Q: What does ML-r²SCAN+rVV10 give for R-3m KDyS$_{2}$(0001) covered by P2$_{1}$/m Zn$_{3}$Mo$_{2}$O$_{9}$(001) (remark: this method failed a lab check)?
A: The interface separation energy is 0.52 J m-2.

Task: estimate the ML-r²SCAN result for Ca$_{2}$La$_{5}$Ru$_{3}$Rh(010) surface (I2$_{1}$2$_{1}$2$_{1}$, no. 24).
Answer: work function 2.53 eV